Estimates for ideal, clean interfaces

We ran ML-r²SCAN+rVV10 on P63/mmc Hf(10-10) on Cmcm ScGe2(021) and found that its work of separation is 3.36 J/m².